Approximate values from a learned model (not calculations).

Ca5Nb4O15 (P-3m1, #164), Ca–Nb antisite pair, charge: 0
functional: ML-DFT-r2SCAN
energy to exchange two nearby atoms: 2.2 eV

amorphous W53S47 oxide
functional: ML-r²SCAN+rVV10
remark: a learned potential made the glass
density: 4.5 g/cm³

Be4SeS3 (P-43m, #215)
functional: ML-G0W0 with spin-orbit coupling
predicted band gap: 4.5 eV

MgCu2/ZnO(0001) interface
functional: ML-DFT-r2SCAN
interface energy: -2.6 J/m²

amorphous Si61Se22S17
functional: ML-DFT-r2SCAN
remark: a learned potential made the glass
static dielectric constant: 9

InAs0.4375P0.5625/Al0.0625Ga0.9375As0.5Sb0.5, coherently strained to (001)-oriented In0.25Ga0.75Sb
functional: ML-HSE06 + spin-orbit coupling
remark: this method failed a lab check
hole barrier from the first layer into the second: -0.5 eV

Al2Ga2SiGeO10 (P-1, #2)
functional: ML-DFT-HSE06
predicted band gap: 5.5 eV

glassy silicon-arsenic-tellurium (13 at.% Si, 11 at.% As and 76 at.% Te)
functional: ML-r²SCAN+D3
remark: a learned potential made the glass
predicted gap without tail states: 1.0 eV

glassy indium-tellurium-selenium-sulfur (17 at.% In, 70 at.% Te, 5 at.% Se and 8 at.% S)
functional: ML-r²SCAN+rVV10
remark: a learned potential made the glass
formation energy: -0.1 eV/atom

(100)-oriented Cs2Cu2ThS4 surface (C2/m, #12), from the bulk band edges
functional: ML-DFT-HSE06
ionization energy: 3.0 eV

InSb (F-43m), O on Sb's site
functional: ML-r²SCAN+rVV10 with HSE06 band edges
remark: further charges may be stable
transition level above valence band (+1/0): 0.3 eV

KPH2PbO5 (P4)
functional: ML-DFT-HSE06
electronic permittivity: 3.0